Machine-learning estimates, not calculations

* wurtzite GaN, Na_Ga-Te_N complex: surrogate HSE06 energy gain upon Na_Ga(-1) + Te_N(+1) → Na_Ga–Te_N(0) 2 eV